Approximate values from a learned model:

| formula | space group | case | functional | ionisation energy [eV] |
|---|---|---|---|---|
| CaTa<sub>2</sub>O<sub>6</sub> | Pbam, orthorhombic | (110) facet, from the bulk band edges | ML-HSE | 6.8 |